These calculated values have been blurred a little, so none is exact

## baddeleyite (ZrO2), complex of substitutional Ta on the Zr site and a single Al atom replacing Zr at nearest-neighbour separation
approximate HSE06 results
remark: at or just beyond a band edge in HSE06
-1/-2 ionization level above the VBM: 5.61 eV

## 4H-SiC, complex of O substituting for C and a V_Si vacancy
approximate HSE06 results
location of ε(0/-1) above the valence band edge: 2.43 eV

## HfO2 in P21/c, migration of interstitial Co, monoclinic, charge +2, unpaired electrons: 1
approximate r2SCAN results
remark: If the spin changes on the way, to 3 unpaired electrons, the barrier in r2SCAN could be as low as 3.10 eV; If the spin changes on the way, to 3 unpaired electrons, the barrier in HSE06 could be as low as 2.89 eV
rate-limiting migration barrier (along [1 0 1]): 3 eV

## HfZrO4 in Pc, complex of N on the O site and Y on the Hf site, an ordered alloy
approximate HSE06 results
remark: N_O–Y_Hf(+1) is lower with its parts further apart
transition level above valence band (+1/0): 1.43 eV